Please note that all values here are machine-learned estimates of the indicated method's results, not actual calculations or measurements. Some random noise has been added.

If ML-predicted r2SCAN+rVV10 is used for the Os(0001)/ReB2(11-20) (rhenium diboride structure) interface after the addition of O at an areal density of 10.7 nm^-2 (remark: this method has passed no lab check, and failed one on pairs that react), the resulting impurity-modified work of separation is about 2.2 J/m2.
If ML-predicted r2SCAN is used for the Ag(111)-on-tetragonal zirconia-type ZrO2(001) interface carrying N at 5.4 atoms per nm² (remark: not checked against measurements), the resulting film-substrate work of separation (including relaxation, with the impurity remaining on the surface where it is more stable) is 0.03 J/m².
Question: For the interface between Re(0001) and wolframite-type MgWO4(-111) containing S impurities at 4.5e14 cm⁻² (remark: this method failed a lab check: a work of adhesion's change between two substrates), what is the relaxed work of separation (impurity left on the energetically preferred surface) in ML-predicted r2SCAN+rVV10? Answer: 0.40 J/m².
The entry for an interface holding 9.6 N atoms per square nanometre between Cr(110) and rock salt-type VC(110) (remark: this method has passed no lab check, and failed one on pairs that react) records the ML-predicted r2SCAN+rVV10 relaxed work of separation as 2.8 J/m².
Going by ML-predicted r2SCAN+rVV10, the relaxed separation energy per unit area for an interface holding Ti at a dose of 7.6e14 cm^-2 between TiAl(101) and CaZrO3(001) (orthorhombic perovskite structure) (remark: this method failed a lab check: a work of adhesion's change between two substrates) should be 2.18 J/m².
Entry for Ga(010) in contact with WSi-ended W5Si3-type W5Si3(110) across an interface containing 12.9 Cl atoms per square nanometre (remark: this method has passed no lab check, and failed one on pairs that react): ML-predicted r2SCAN+rVV10 relaxed work of separation = 1.5 J/m².
Q: What is the ML-predicted r2SCAN relaxed work of adhesion for the Sr(111)-on-C-ended WC(0001) (tungsten carbide structure) interface carrying B at 1.57 monolayer coverage (remark: not checked against measurements)? A: 2.1 J/m².
The work of separation obtained with ML-predicted r2SCAN+rVV10 for Hf(0001) deposited over a sheet density of 4.7e14 F atoms per cm² on Fe2P-type Pd2Si(11-21) (remark: this method has passed no lab check, and failed one on pairs that react) is 1.8 J/m2.
Question: For the interface between Ir(001) and LiYF4(112) (scheelite structure) containing S at a coverage of 0.92 ML (remark: this method failed a lab check: a work of adhesion's change between two substrates), what is the relaxed adhesion energy (work per area to split the interface, minimized over which surface keeps the impurity) in ML-predicted r2SCAN+rVV10? Answer: 0.4 J/m².
We consider a layer of Cu(001) on a substrate of N-ended TaN(0001) (tungsten carbide structure) with 0.31 ML of F sandwiched between them (remark: this method has passed no lab check, and failed one on pairs that react), for which the ML-predicted r2SCAN+rVV10 separation energy per unit area (after relaxation, impurity kept on the side that minimizes the energy) is 1.4 J/m².
If ML-predicted r2SCAN+rVV10 is used for the Be(0001)-on-rock salt-type KBr(110) interface carrying 1.2e15 Cl atoms per square centimetre (remark: this method failed a lab check: a work of adhesion's change between two substrates), the resulting relaxed separation work is 0.3 J/m2.
Property: film-substrate work of separation (including relaxation, with the impurity remaining on the surface where it is more stable); system: Ru(0001) on LaAlO3(10-10) (rhombohedral perovskite structure) with 7.1e14 N atoms per square centimetre where the two meet (remark: this method failed a lab check: a work of adhesion's change between two substrates); ML-predicted r2SCAN+rVV10 value: 1.2 J/m².
For an overlayer of Ir(111) on HfO2(110) (polar orthorhombic hafnia structure) with 2.7 H atoms per square nanometre at the buried interface (remark: not checked against measurements), the work of separation after relaxation at the ML-predicted r2SCAN level of theory is 1.04 J/m².
The value we adopt for the ML-predicted r2SCAN relaxed work of separation (impurity left on the energetically preferred surface) of Nb2C(0001) (anti-CdI2 structure) covered first with N at 5.9 atoms per nm² and then with W(110) (remark: not checked against measurements) is 4.2 J/m2.
